Approximate values from a learned model for real and hypothetical materials (not first-principles results):

When LaAgCaF6 (space group P42nm, no. 102) is calculated with ML-r2SCAN meta-GGA, the polaron-renormalized electron effective mass is 1.88 mₑ.